Machine-learning estimates, not calculations

α-quartz silica [P3$_2$21, No. 154], aluminum on the silicon site next to sodium on the silicon site / surrogate HSE (remark: shallow levels aren't counted) / (-3/-4) thermodynamic transition level above the valence band edge 5.18 eV
LaAlO$_3$ (lanthanum aluminate) [R$\bar{3}$c, No. 167], W$_\text{i}$ migration, rhombohedral, net charge +4 / ML-estimated r²SCAN / migration barrier 2.53 eV
hexagonal lanthanum oxide, tantalum on the lanthanum site next to tellurium on the oxygen site / ML-HSE / pairing energy for Ta$_\text{La}^{••}$ + Te$_\text{O}^{••••••}$ ⇌ (Ta$_\text{La}$-Te$_\text{O}$)$^{••••••••}$ (energy released on pairing) -0.37 eV
cubic boron arsenide [F$\bar{4}$3m, No. 216], beryllium on the boron site next to cadmium on the boron site / ML-HSE / pairing energy for neutral pair from neutral constituents (energy released on pairing) 0.6 eV
sapphire (alumina), nitrogen on the oxygen site next to selenium on the oxygen site / ML-predicted HSE / pairing energy for N$_\text{O}^{•}$ + Se$_\text{O}^{••}$ ⇌ (N$_\text{O}$-Se$_\text{O}$)$^{•••}$ (energy released on pairing) 1.4 eV
ZB gallium arsenide, phosphorus on the gallium site next to zinc on the gallium site / ML-estimated HSE / pairing energy for P$_\text{Ga}^{•}$ + Zn$_\text{Ga}$′ ⇌ (P$_\text{Ga}$-Zn$_\text{Ga}$)$^{×}$ (energy released on pairing) 0.35 eV
4H-silicon carbide [P6$_3$mc, No. 186], silver on the silicon site next to lutetium on the carbon site / estimated HSE / pairing energy for neutral pair from neutral constituents (energy released on pairing) 3.88 eV
monoclinic hafnium oxide [P2$_1$/c, No. 14], fluorine on the oxygen site next to silicon on the oxygen site / ML-predicted HSE / pairing energy for F$_\text{O}^{•}$ + Si$_\text{O}^{••••}$ ⇌ (F$_\text{O}$-Si$_\text{O}$)$^{•••••}$ (energy released on pairing) -0.54 eV
BeO (beryllium oxide) [P6$_3$mc, No. 186], Zr$_\text{i}$ migration, wurtzite, net charge +4 / ML-r²SCAN / migration barrier 2.77 eV
wurtzite aluminum nitride, barium on the aluminum site next to silicon on the aluminum site / ML-HSE / pairing energy for neutral pair from neutral constituents (energy released on pairing) 4.9 eV
ZnO (zinc oxide) [P6$_3$mc, No. 186], N$_\text{i}$ migration, wurtzite, triply negative / estimated r²SCAN / migration barrier 1.67 eV
zinc-blende ZnS, chlorine on the sulfur site next to a fluorine interstitial / ML-predicted HSE / pairing energy for Cl$_\text{S}^{•}$ + F$_\text{i}$′ ⇌ (Cl$_\text{S}$-F$_\text{i}$)$^{×}$ (energy released on pairing) 0.74 eV
BN [F-43m], F on N's site next to interstitial O / ML-predicted HSE / pairing energy for F$_\text{N}^{•}$ + O$_\text{i}^{×}$ ⇌ (F$_\text{N}$-O$_\text{i}$)$^{•}$ (energy released on pairing) 2.87 eV
InGaZnO4 [P2/m], Ta migration by the interstitial mechanism, ordered crystalline, charge +2 / surrogate HSE / migration barrier 1.14 eV
monoclinic gallium oxide, lutetium on the gallium site next to a vacant oxygen site / surrogate HSE (remark: shallow levels aren't counted) / (+2/0) thermodynamic transition level above the valence band edge 2.87 eV
sphalerite-type cadmium telluride, silicon on the cadmium site next to a vanadium interstitial / surrogate HSE (remark: shallow levels aren't counted) / (+3/+2) thermodynamic transition level below the conduction band edge 0.73 eV